Predictions of a model fitted to DFT for known or invented materials (not simulated directly):

| Formula | Functional | Remark | Result |
|---|---|---|---|
| amorphous Si53Al25Y13B9 oxynitride with 45% N | ML-r²SCAN+rVV10 | a learned potential made the glass | Young's modulus 144 GPa |
| amorphous As18Si18Te64 | ML-r²SCAN+D3 | a learned potential made the glass | predicted gap without tail states 1.16 eV |
| Si0.47Mg0.3Al0.23Ox glass | an ML model of a learned potential | - | density 2.56 g/cm³ |
| KTaO3/Ca0.5Pb0.5ZrO3 heterojunction, pseudomorphic on PbZrO3(001) | an ML model of a dielectric-dependent hybrid + SOC | this method failed a lab check | hole barrier from the first layer into the second -0.73 eV |